{"compound": "AlAs(001) contacted by Hf5Sn3", "method": "ML-r2SCAN meta-GGA", "interface energy E_int [J/m2]": 0.4}
{"compound": "GaN(0001) contacted by LaC2", "method": "ML-r2SCAN meta-GGA", "interface energy E_int [J/m2]": 0.7}
{"compound": "AlGaN2(10-10) contacted by HfMo2", "method": "ML-r2SCAN meta-GGA", "interface energy E_int [J/m2]": 0.5}
{"compound": "3C-SiC(001) contacted by ZrNi3", "method": "ML-r2SCAN meta-GGA", "interface energy E_int [J/m2]": 1.4}
{"compound": "AlGaSb2(001) contacted by Pd3B", "method": "ML-r2SCAN meta-GGA", "interface energy E_int [J/m2]": -0.2}
{"compound": "InAlAs2(110) contacted by Re", "method": "ML-r2SCAN meta-GGA", "interface energy E_int [J/m2]": 1.5}
{"compound": "GaN(0001) contacted by Sr5Ge3", "method": "ML-r2SCAN meta-GGA", "interface energy E_int [J/m2]": 1.1}
{"compound": "TaRh3 on ZnO(0001)", "method": "ML-r2SCAN meta-GGA", "interface energy E_int [J/m2]": 1.1}
{"compound": "Li on InGaAs2(001)", "method": "ML-r2SCAN meta-GGA", "interface energy E_int [J/m2]": -2.9}
{"compound": "InAlP2(110) contacted by Zr5Ge3", "method": "ML-r2SCAN meta-GGA", "interface energy E_int [J/m2]": 0.1}
{"compound": "c-BN(110) contacted by TaPd3", "method": "ML-r2SCAN meta-GGA", "interface energy E_int [J/m2]": 3.9}
{"compound": "InAs(110) contacted by HfN", "method": "ML-r2SCAN meta-GGA", "interface energy E_int [J/m2]": 1.3}
{"compound": "BP(001) contacted by PdCoO2", "method": "ML-r2SCAN meta-GGA", "interface energy E_int [J/m2]": -1.9}
{"compound": "AlN(0001) contacted by Ti3Au", "method": "ML-r2SCAN meta-GGA", "interface energy E_int [J/m2]": 1.8}
{"compound": "AlAs(001) contacted by VSi2", "method": "ML-r2SCAN meta-GGA", "interface energy E_int [J/m2]": 1.9}
{"compound": "3C-SiC(001) contacted by V3Si", "method": "ML-r2SCAN meta-GGA", "interface energy E_int [J/m2]": 2.2}